monoclinic Rb₃Y₂ScSe₆ in C2/m, #12 | ML-DFT-HSE06 | estimated least direct gap with spin-orbit coupling 3.10 eV
triclinic C₁₁H₁₈INO in P1̄, #2 | ML-DFT-HSE06 | estimated least direct gap with spin-orbit coupling 4.38 eV
tetragonal MgCdZn₂Se₄ in I4̄2m, #121 | ML-GW (G₀W₀@r²SCAN) | estimated least direct gap with spin-orbit coupling 2.74 eV
tetragonal Sr₃Ca(O₂)₄ in P4/mmm, #123 | ML-DFT-HSE06 | estimated least direct gap with spin-orbit coupling 4.57 eV